amorphous Si13Sb4Te74Se9 was studied in ML-HSE06 (remark: a learned potential made the glass), where its predicted E_g (without band tails) equals 1.40 eV.